Values estimated by a neural network for real and hypothetical materials (not calculations)

| compound | method | remark | W_sep [J m⁻²] |
|---|---|---|---|
| CaIn2P2(0001) covered by InTaO4(11-1) | ML-r²SCAN+rVV10 | this method failed a lab check | 1.30 |
| tetragonal BaTiO3(100) covered by BaMg2Sb2(10-11) | ML-r²SCAN+rVV10 | this method failed a lab check | 1.15 |
| CaTe(100) covered by OsSi(100) | ML-r²SCAN+rVV10 | this method failed a lab check | 1.41 |
| TiSi2(010) (Fddd) covered by NbAs2(001) | ML-r²SCAN+rVV10 | this method failed a lab check | 2.95 |
| MgSiAs2(001) covered by SiO2(110) (I-42d) | ML-r²SCAN+rVV10 | this method failed a lab check | 1.89 |
| Fm-3m PtIn2(111) on P21/m HfSe3(001) | ML-r²SCAN+rVV10 | this method failed a lab check | 0.68 |
| Cmcm Y3Ge4(001) on I4/m Hf5Te4(110) | ML-r²SCAN+rVV10 | this method failed a lab check | 1.28 |
| I41/amd Sn(110) on Fddd InOF(100) | ML-r²SCAN+rVV10 | this method failed a lab check | 1.05 |
| TiO2(100) (P42/mnm) covered by Nb3Sn(100) | ML-r²SCAN+rVV10 | this method failed a lab check | 2.10 |
| Fd-3m YNi2(100) on I4mm Pb2ZrTiO6(110) [perovskite (100)] | ML-r²SCAN+rVV10 | this method failed a lab check | 2.89 |
| Cu(110) covered by MoSi2(001), fit 2 | ML-r²SCAN+rVV10 | this method failed a lab check | 3.29 |
| BiInO3(010) covered by Pb2ZrTiO6(110) [perovskite (100)] | ML-r²SCAN+rVV10 | this method failed a lab check | 1.62 |
| trigonal SiO2(10-11) covered by YCuS2(100), fit 3 | ML-r²SCAN+rVV10 | this method failed a lab check | 1.85 |
| MoSe2(0001) covered by LaCuO2(11-20) | ML-r²SCAN+rVV10 | this method failed a lab check | 0.42 |
| MgO2H2(0001) covered by cubic C(111) | ML-r²SCAN+rVV10 | this method failed a lab check | 0.37 |
| I4/mmm In(101) on P63/mmc Ru(0001) | ML-r²SCAN+rVV10 | this method failed a lab check | 2.97 |
| P42/ncm AuBr(001) on P63/mmc K3P(0001) | ML-r²SCAN+rVV10 | this method failed a lab check | 0.52 |
| Pm-3m YbPd(111) on I-42d CaGeN2(100) | ML-r²SCAN+rVV10 | this method failed a lab check | 2.66 |
| MgSb2O6(100) covered by Sn(110) | ML-r²SCAN+rVV10 | this method failed a lab check | 1.43 |
| RbI(110) covered by Co2MnSi(110) | ML-r²SCAN+rVV10 | this method failed a lab check | 0.51 |
| ZnO(10-10) covered by NbAs2(20-1) | ML-r²SCAN+rVV10 | this method failed a lab check | 1.17 |
| Cu3VS4(110) covered by Cu2ZnGeS4(001) | ML-r²SCAN+rVV10 | this method failed a lab check | 0.99 |
| SnTe(110) covered by Ti5Al2C3(0001) | ML-r²SCAN+rVV10 | this method failed a lab check | 2.72 |
| FePt(100) covered by MgO2H2(0001) | ML-r²SCAN+rVV10 | this method failed a lab check | 0.87 |
| Sr2Ru3O10(110) covered by GeS(001) | ML-r²SCAN+rVV10 | this method failed a lab check | 1.37 |
| Pnma SrHfO3(001) on C2/m Ga2O3(100) | ML-r²SCAN+rVV10 | this method failed a lab check | 1.37 |
| Fm-3m TiC(100) on P-421c Pd4Se(001) | ML-r²SCAN+rVV10 | this method failed a lab check | 3.04 |
| TmN(100) covered by Li(100) | ML-r²SCAN+rVV10 | this method failed a lab check | 1.11 |
| AlN(10-10) covered by BiNbO4(010), fit 4 | ML-r²SCAN+rVV10 | this method failed a lab check | 1.80 |
| R-3m B6O(01-12) on P21/c HfO2(11-1) | ML-r²SCAN+rVV10 | this method failed a lab check | 2.72 |
| P4/mmm FePt(101) on I41/a NbO2(100) | ML-r²SCAN+rVV10 | this method failed a lab check | 1.67 |
| MgAg(110) covered by Cs2TeBr6(100) | ML-r²SCAN+rVV10 | this method failed a lab check | 0.37 |